Values estimated by a neural network for known or invented materials (not calculations)

rhombohedral BiInTe₂ (R3m), neutral bismuth-site vacancy, Bi-rich conditions
functional: ML-r2SCAN meta-GGA
formation energy: 0.95 eV